Predictions of a model fitted to DFT for known or invented materials (not simulated directly).

LaTcO5 (C2/c) | ML-r2SCAN meta-GGA | effective mass of holes: 4 m_e
La5P (C2/m) | ML-r2SCAN meta-GGA | formation energy per atom: -0.5 eV per atom
TlCu3S2 (P-3m1) | ML-HSE06 hybrid DFT | predicted energy band gap: 1.6 eV
1L ZrS3/Au(100) interface | ML-r²SCAN+rVV10 | unrelaxed separation energy per unit area: 0.6 J/m²